Neural-network predictions for possibly hypothetical materials (not calculations):

compound	space group	theory	shear sound velocity [km s⁻¹]
Ta2V3Rh	R-3m	ML-r2SCAN	2.9
Zn5PtSn6	Cmmm	ML-r2SCAN	1.5
La3VN3	Cmcm	ML-r2SCAN	3.0
Sc3RhGaAl2Sn2	Amm2	ML-r2SCAN	3.3
YScAgBa	F-43m	ML-r2SCAN	1.6
YZr15Si16	Cm	ML-r2SCAN	4.1
Zr2V2GaSi	P4mm	ML-r2SCAN	3.4
Pd5SbAg	P4/mmm	ML-r2SCAN	1.9